## PtNiF6 (#163)
ML-r2SCAN+U results
predicted band gap: 2.80 eV

## 76.5SiO2–18.5Al2O3–4.9P2O5 glass (mol%)
ML-r2SCAN with HSE06's shift results
remark: a learned potential made the glass; this method failed a lab check
predicted Tauc gap: 6.83 eV